Surrogate-model predictions

compound & theory & remark & work of separation [J/m²] \\
\hline
La-terminated La$_2$SiO$_5$(010)–Be(0001) interface & ML-estimated r²SCAN+rVV10 & this method failed a lab check: a work of adhesion's change between two substrates & 0.89 \\
Be(0001) (P6$_3$/mmc)/PtCoO$_2$(0001) (R$\bar{3}$m) & ML-estimated r²SCAN+rVV10 & - & 6.37 \\
NaLuS$_2$(0001) (R$\bar{3}$m)/CdBr$_2$(0001) (P6$_3$mc) & ML-estimated r²SCAN+rVV10 & - & 0.28 \\
La(111) (Fm$\bar{3}$m)/MgB$_2$(10$\bar{1}$1) (P6/mmm) & ML-estimated r²SCAN+rVV10 & - & 2.4 \\
R-3 MgPdF6(01-12) on P-3m1 TiS2(0001) & ML-estimated r²SCAN+rVV10 & - & 0.25 \\
I41/a SrZnF4(001) on F-43m BeSe(100) & ML-estimated r²SCAN+rVV10 & - & 1.75 \\
ThTe(110) (Pm$\bar{3}$m)/ZrSi$_2$(010) (Cmcm) & ML-estimated r²SCAN+rVV10 & - & 2.65 \\
ZnSnF$_6$(01$\bar{1}$2) (R$\bar{3}$)/ZnGeN$_2$(010) (Pna2$_1$) & ML-estimated r²SCAN+rVV10 & - & 1.44 \\
Hf$_3$AlN(010) (Cmcm)/V$_2$AlC(10$\bar{1}$0) (P6$_3$/mmc) & ML-estimated r²SCAN+rVV10 & - & 2.87 \\
Mo$_2$N(001)–Pt$_3$Sn(111) interface & ML-estimated r²SCAN+rVV10 & this method has passed no lab check, and failed one on pairs that react & 3.18 \\
TmIn$_3$(100) (Pm$\bar{3}$m)/V$_3$S(100) (I$\bar{4}$2m) & ML-estimated r²SCAN+rVV10 & - & 2.87 \\
Ni(110) (Fm$\bar{3}$m)/ZnO(10$\bar{1}$0) (P6$_3$mc) & ML-estimated r²SCAN+rVV10 & this method failed a lab check: work of separation & 1.88 \\